Surrogate-model predictions

With ML-r²SCAN+rVV10, we obtain for cubic TiRu (100) on top of tetragonal AgGaSe<sub>2</sub> (101) (remark: this method failed a lab check: work of separation) a W<sub>sep</sub> of 2.64 J m-2.
With ML-r²SCAN+rVV10, we obtain for I4/mmm In(110) on P63/mmc AuSn(10-11) a W<sub>sep</sub> of 1.41 J m-2.
With ML-r²SCAN+rVV10, we obtain for cubic PbSe (110) on top of rhombohedral RbTbSe<sub>2</sub> (10-14) a W<sub>sep</sub> of 0.51 J m-2.
Calculations on rhombohedral B<sub>13</sub>C<sub>2</sub> (0001) on top of cubic Pt (100) with ML-r²SCAN+rVV10 yield a W<sub>sep</sub> of 5.01 J m-2.
With ML-r²SCAN+rVV10, we obtain for orthorhombic YSi (111) on top of tetragonal Rb<sub>2</sub>CaH<sub>4</sub> (001) (remark: this method failed a lab check: work of separation) a W<sub>sep</sub> of 0.49 J m-2.
Calculations on GaSe (0001) [P-6m2] on top of orthorhombic ThSe<sub>2</sub> (100) with ML-r²SCAN+rVV10 yield a W<sub>sep</sub> of 0.18 J m-2.
With ML-r²SCAN+rVV10, we obtain for orthorhombic CaTi<sub>2</sub>O<sub>4</sub> (010) on top of cubic LaPb<sub>3</sub> (111) a W<sub>sep</sub> of 1.44 J m-2.
Calculations on orthorhombic CuSe<sub>2</sub> (101) on top of tetragonal TaMoN (001) with ML-r²SCAN+rVV10 yield a W<sub>sep</sub> of 1.43 J m-2.
Calculations on P42/mnm Ti2N(110) on P21/m Ir4Si5(100) with ML-r²SCAN+rVV10 yield a W<sub>sep</sub> of 4.31 J m-2.
With ML-r²SCAN+rVV10, we obtain for Fm-3m ScS(100) on Im-3m Ta(110) a W<sub>sep</sub> of 2.33 J m-2.
Calculations on rhombohedral BaTiO<sub>3</sub> (11-20) on top of cubic GaN (110) with ML-r²SCAN+rVV10 yield a W<sub>sep</sub> of 1.27 J m-2.
Calculations on Ir(001) on ReB2(11−20) (rhenium diboride structure) with ML-r²SCAN+rVV10 (remark: this method has passed no lab check, and failed one on pairs that react) yield a W<sub>sep</sub> of 5.8 J m-2.
With ML-r²SCAN+rVV10, we obtain for I4/mmm Pt2Si(100) on Fm-3m HgF2(100) (remark: this method failed a lab check: work of separation) a W<sub>sep</sub> of 2.14 J m-2.
With ML-r²SCAN+rVV10, we obtain for Pm-3m BaMoO3(110) on I-42d MgSiAs2(101) (remark: this method failed a lab check: work of separation) a W<sub>sep</sub> of 1.24 J m-2.
With ML-r²SCAN+rVV10, we obtain for hexagonal Hf<sub>5</sub>Si<sub>3</sub> (0001) on top of hexagonal Ti<sub>2</sub>AlN (0001) a W<sub>sep</sub> of 4.49 J m-2.
With ML-r²SCAN+rVV10, we obtain for tetragonal Zr<sub>2</sub>Ni (101) on top of W (100) [Im-3m] a W<sub>sep</sub> of 5.23 J m-2.
With ML-r²SCAN+rVV10, we obtain for tetragonal PdHg (101) on top of orthorhombic CdP<sub>2</sub> (010) (remark: this method failed a lab check: work of separation) a W<sub>sep</sub> of 0.91 J m-2.
Calculations on cubic Ti<sub>3</sub>AlC (100) on top of hexagonal YGa<sub>2</sub> (11-20) with ML-r²SCAN+rVV10 yield a W<sub>sep</sub> of 2.91 J m-2.
With ML-r²SCAN+rVV10, we obtain for hexagonal WB<sub>2</sub> (10-12) on top of cubic HoMg (110) a W<sub>sep</sub> of 3.21 J m-2.
Calculations on trigonal PtTe<sub>2</sub> (0001) on top of hexagonal TaSi<sub>2</sub> (0001) with ML-r²SCAN+rVV10 yield a W<sub>sep</sub> of 1.23 J m-2.
With ML-r²SCAN+rVV10, we obtain for rhombohedral Ni<sub>3</sub>Se<sub>2</sub> (11-20) on top of cubic TmMg (110) a W<sub>sep</sub> of 3.34 J m-2.
Calculations on tetragonal Nb<sub>4</sub>O<sub>5</sub> (100) on top of hexagonal TaSi<sub>2</sub> (10-10) with ML-r²SCAN+rVV10 yield a W<sub>sep</sub> of 4.36 J m-2.
With ML-r²SCAN+rVV10, we obtain for rhombohedral InSe (0001) on top of orthorhombic KAuO<sub>2</sub> (011) a W<sub>sep</sub> of 0.31 J m-2.
With ML-r²SCAN+rVV10, we obtain for cubic Pd (111) on top of rhombohedral FeBO<sub>3</sub> (0001) (remark: this method failed a lab check: work of separation) a W<sub>sep</sub> of 1.23 J m-2.